Estimated by a model fitted to DFT

P6/mmm TaB2(10-11) on P63mc InN(11-20) by ML-r2SCAN+rVV10 (remark: this method failed a lab check: work of separation) => interface separation energy 1.78 J/m²
SiO<sub>2</sub> (101) [P4<sub>1</sub>2<sub>1</sub>2]/Ba<sub>3</sub>As<sub>2</sub>O<sub>8</sub> (0001) junction by ML-r2SCAN+rVV10 => interface separation energy 0.9 J/m²
Pt (111) on LiYF<sub>4</sub> (101) (scheelite type) by ML-r2SCAN+rVV10 (remark: this method failed a lab check: a work of adhesion's change between two substrates) => work of interfacial separation per unit area 0.53 J/m²
Fd-3m NdMg2(111) on I4/mcm Hf2Ge(112) by ML-r2SCAN+rVV10 => interface separation energy 2.62 J/m²
CuCl (110)/MgSiN<sub>2</sub> (010) junction by ML-r2SCAN+rVV10 => interface separation energy 1.07 J/m²
Ir<sub>3</sub>Si (101)/La<sub>2</sub>BiO<sub>2</sub> (103) junction by ML-r2SCAN+rVV10 => interface separation energy 2.15 J/m²
FePt (001)/ZnAl<sub>2</sub>S<sub>4</sub> (100) junction by ML-r2SCAN+rVV10 (remark: this method failed a lab check: work of separation) => interface separation energy 2.4 J/m²
PbTe (100)/InGaO<sub>3</sub> (10-12) junction by ML-r2SCAN+rVV10 => interface separation energy 0.67 J/m²
ZrB<sub>2</sub> (10-11)/ZnWO<sub>4</sub> (010) junction by ML-r2SCAN+rVV10 (remark: this method failed a lab check: work of separation) => interface separation energy 1.44 J/m²
Pd<sub>2</sub>Ge (11-21)/NbIr<sub>3</sub> (111) junction by ML-r2SCAN+rVV10 => interface separation energy 3.79 J/m²
Ca<sub>4</sub>As<sub>2</sub>O (001)/Ba<sub>2</sub>ZnBi<sub>2</sub> (010) junction by ML-r2SCAN+rVV10 => interface separation energy 0.52 J/m²
PtGe (001)/WSi<sub>2</sub> (110) junction by ML-r2SCAN+rVV10 => interface separation energy 2.54 J/m²
Ir<sub>4</sub>Si<sub>5</sub> (001)/SiC (110) [F-43m] junction by ML-r2SCAN+rVV10 (remark: this method failed a lab check: work of separation) => interface separation energy 3.2 J/m²
Pd<sub>13</sub>Te<sub>3</sub> (111)/TlSbTe<sub>2</sub> (01-12) junction by ML-r2SCAN+rVV10 (remark: this method failed a lab check: work of separation) => interface separation energy 2.12 J/m²
TiN (100)/SrSn (111) junction by ML-r2SCAN+rVV10 => interface separation energy 0.84 J/m²
MoB (001)/BaF<sub>2</sub> (111) junction by ML-r2SCAN+rVV10 (remark: this method failed a lab check: work of separation) => interface separation energy 0.68 J/m²
Sr<sub>2</sub>Nb<sub>2</sub>O<sub>7</sub> (010)/AgGaS<sub>2</sub> (101) junction by ML-r2SCAN+rVV10 => interface separation energy 0.39 J/m²
I4/mmm WSi2(001) on Fm-3m NaCl(110) by ML-r2SCAN+rVV10 (remark: this method failed a lab check: work of separation) => interface separation energy 0.51 J/m²
CsAu (110)/RuSb<sub>2</sub> (010) junction by ML-r2SCAN+rVV10 => interface separation energy 0.83 J/m²
Fm-3m CdF2(110) on Fm-3m BaO(100) by ML-r2SCAN+rVV10 => interface separation energy 0.92 J/m²
K<sub>2</sub>PtS<sub>2</sub> (011)/Pr<sub>2</sub>O<sub>2</sub>Te (101) junction by ML-r2SCAN+rVV10 => interface separation energy 0.63 J/m²
cubic La (111)/IrO<sub>2</sub> (110) junction by ML-r2SCAN+rVV10 => interface separation energy 5.25 J/m²
P4/nmm LaCuOSe(100) on Fm-3m CaSe(100) by ML-r2SCAN+rVV10 => interface separation energy 0.73 J/m²
Fm-3m GeTe(110) on Pa-3 PtP2(110) by ML-r2SCAN+rVV10 => interface separation energy 1.75 J/m²